According to ML-r2SCAN, Sr2InNbO6 [P21/c] has a m<sub>h</sub> of 4 m₀.

At the ML-r2SCAN+rVV10 level, ZnAgSeBr [Pca2<sub>1</sub>] shows a m<sub>h</sub> of 1.2 m₀.

According to ML-r2SCAN, Mg<sub>2</sub>LaSbN<sub>4</sub> [Pmn2<sub>1</sub>] has a m<sub>h</sub> of 2.1 m₀.

At the ML-r2SCAN+rVV10 level, B<sub>10</sub>H<sub>16</sub>N<sub>2</sub>O<sub>8</sub> [P-1] shows a m<sub>h</sub> of 9 m₀.

At the ML-r2SCAN level, Cu3Mo2O8(OH)2 [P21/c] shows a m<sub>h</sub> of 11 m₀.

According to ML-r2SCAN+rVV10, without spin-orbit coupling, averaged at 300 K, over all directions, Ba3Sn4O7 [R3] has a ⟨m<sub>h</sub>*⟩ of 0.7 m₀.

According to ML-r2SCAN, RbP<sub>3</sub>O<sub>8</sub> [Pc] has a m<sub>h</sub> of 14 m₀.

According to ML-r2SCAN, Cd<sub>2</sub>K<sub>2</sub>Si<sub>2</sub>S<sub>7</sub> [P-31m] has a m<sub>h</sub> of 1.5 m₀.

According to ML-r2SCAN+rVV10, Mg2Ti(CN2)N2 [R-3m] has a m<sub>h</sub> of 0.9 m₀.

According to ML-r2SCAN, averaged at 300 K, over all directions, Zn<sub>7</sub>HgSe<sub>8</sub> [C2/m] has a ⟨m<sub>h</sub>*⟩ of 0.7 m₀.

At the ML-r2SCAN+rVV10 level, Ce<sub>3</sub>SrRbTe<sub>2</sub>Se<sub>4</sub> [R-3m] shows a m<sub>h</sub> of 29 m₀.

At the ML-r2SCAN+rVV10 level, ReBeON<sub>2</sub>H [R3m] shows a m<sub>h</sub> of 0.6 m₀.